| Formula | Theory | Remark | Result |
|---|---|---|---|
| amorphous Hf57Al32Sc6Y5 oxynitride with 9% N | ML-r2SCAN+rVV10 | a learned potential made the glass | density (d) 7.4 g/cm3 |
| Mo2C–CdTe(001) interface | ML-DFT (r2SCAN) | - | interfacial energy σ 1.7 J/m2 |